Surrogate-model predictions

The As_Ga-Ti_Ga complex in β-Ga2O3 was studied in estimated HSE06, where its binding energy evaluated at the host's own trapped hole's level equals -0.59 eV.
Within ML-HSE06, B on Si's site next to Be on Si's site in α-quartz SiO2 is found to have a binding energy for B_Si(-1) + Be_Si(-2) → B_Si–Be_Si(-3) of -2.03 eV.